Machine-learning estimates for possibly hypothetical materials.

When CoCrCeB6 (P2, monoclinic) is calculated with ML-DFT (r2SCAN), the estimated electronic band gap is 0.00 eV.
When amorphous Sr44Si38Y18 oxide is calculated with ML-DFT (r2SCAN) (remark: a learned potential made the glass), the formation energy per atom (ΔEf) is -3.29 eV per atom.
We ran ML-r2SCAN+rVV10 with HSE06 band edges on Rh(111) bonded to paratellurite-structured TeO2(101) and found that its Schottky barrier Φn is 1.91 eV.
We ran ML-r2SCAN+D3 on a-Ge7As9Te17Se67 (at.%) (remark: a learned potential made the glass) and found that its estimated Eg (without band tails) is 1.40 eV.
When Fm-3m NbN(100) on a P4_2/mnm SnO2(100) substrate, lattice match 3 is calculated with ML-r2SCAN+rVV10 with HSE06 band edges (remark: this method failed a lab check), the Schottky barrier Φn is -0.52 eV.
We ran ML-r2SCAN+rVV10 with HSE06 band edges on Pm-3m ZrRh3(111) on a P6_3mc CdS(0001)A substrate (remark: this method failed a lab check) and found that its Schottky barrier Φn is 0.35 eV.
We ran ML-r2SCAN on a learned potential's paths on S_i diffusion in TiS (P-6m2, hexagonal) (path: the easiest) and found that its activation energy for migration is 2.11 eV.
We ran ML-r2SCAN+rVV10 with HSE06 band edges on Cd(0001) bonded to X1 oxyorthosilicate-structured La2SiO5(100) and found that its Schottky barrier Φn is 2.55 eV.